Estimated by a model fitted to DFT

surrogate HSE06 run on monoclinic ZrO2, B–Cl defect pair (B_Zr–Cl_i) (remark: shallow levels aren't counted) finished: (0/-) CTL above the VBM = 2.6 eV
ML-HSE06 run on α-quartz SiO2 (P3221), P on O's site next to Sc on Si's site finished: E_bind ((P_O-Sc_Si)^× from P_O^• + Sc_Si′, positive means attraction) = 1.86 eV
ML-HSE06 run on GaN, Re–Zr defect pair (Re_Ga–Zr_Ga) finished: E_bind ((Re_Ga-Zr_Ga)^•••• from Re_Ga^••• + Zr_Ga^•, positive means attraction) = -1.36 eV
ML-predicted HSE06 run on α-Al2O3 (R-3c), Hf–N defect pair (Hf_Al–N_i) finished: E_bind ((Hf_Al-N_i)^• from Hf_Al^• + N_i^×, positive means attraction) = 0.54 eV
ML-HSE06 run on Si, Sn_i diffusion, charge state +1 finished: migration barrier = 1.23 eV
estimated HSE06 run on C (Fd-3m), Ag on C's site next to Mg on C's site finished: E_bind ((Ag_C-Mg_C)′ from Ag_C′ + Mg_C^×, positive means attraction) = 7.92 eV
ML-predicted HSE06 run on InGaZnO4 (P2/m), Na on In's site next to Si on Zn's site, an ordered alloy (remark: shallow levels aren't counted) finished: (2+/+) CTL above the VBM = 0.03 eV
estimated HSE06 run on hexagonal BN, Ga–S defect pair (Ga_B–S_N) finished: E_bind ((Ga_B-S_N)^× from Ga_B^× + S_N^×, positive means attraction) = 1.63 eV
surrogate HSE06 run on AlN, complex of a Nb-on-Al substitution and vanadium at an interstitial site (remark: shallow levels aren't counted) finished: (4+/3+) CTL below the CBM = 3.74 eV
surrogate HSE06 run on bromellite (BeO), S–Cl defect pair (S_O–Cl_i) finished: E_bind (p-type limit, EF = Ev, positive means attraction) = -0.9 eV
surrogate r2SCAN run on Pt (Fm-3m), Sn migration by the vacancy mechanism, fcc, on Pt's site, paired with a vacancy of Pt finished: migration barrier = 1.42 eV
estimated HSE06 run on ZnO, Li–Y defect pair (Li_Zn–Y_Zn) finished: E_bind ((Li_Zn-Y_Zn)^× from Li_Zn′ + Y_Zn^•, positive means attraction) = 0.62 eV